Estimates from a network trained on simulations for real and hypothetical materials (not simulated directly)

ML-r2SCAN run on Ba3Pt2Hf2As4 (C2/m), neutral Ba vacancy finished: change in net spin moment caused by a single vacancy = -0.001 μB
ML-r2SCAN run on LaCaHf3 (Cmcm, #63) finished: interband imaginary permittivity ε″ at 1.25 eV = 32.8
ML-r2SCAN run on MgSc4N4 (P4mm, #99) finished: reflection dip wavelength λ_dip = 560 nm
ML-r2SCAN run on K2BiPaTe6 (Fm-3m, #225) finished: density ρ = 5.55 g/cm^3